Machine-learning estimates, not calculations

crystal & case & method & remark & result \\
\hline
silicon & 1NN complex of Bi on the Si sublattice with one Cu atom in an interstitial position & ML-estimated HSE06 & shallow levels aren't counted & +2/+1 thermodynamic level (from VBM) 0.62 eV \\
monoclinic HfO2 & Be on Hf's site next to Ca on Hf's site & ML-predicted HSE06 & - & E_B (neutral) 1.64 eV \\